Machine-learning estimates, not calculations

Q: What does ML-r²SCAN+rVV10 give for a C2/m NbTe<sub>2</sub>(10-1)/Pnma Ni<sub>2</sub>Si(001) junction?
A: The ideal work of separation is 1.49 J m⁻².

Task: estimate the ML-r²SCAN+rVV10 result for Fd-3m Y2Ti2O7(110) on Ama2 Sr2SnS4(100).
Answer: ideal work of separation 0.84 J m⁻²

Task: estimate the ML-r²SCAN+rVV10 result for a P4/mmm MnPt(110)/Fm-3m Co(110) junction.
Answer: ideal work of separation 3.99 J m⁻²

Task: estimate the ML-r²SCAN+rVV10 result for a P-6m2 MoC(10-10)/P6<sub>3</sub>22 Ni<sub>3</sub>N(11-21) junction.
Answer: ideal work of separation 4.33 J m⁻²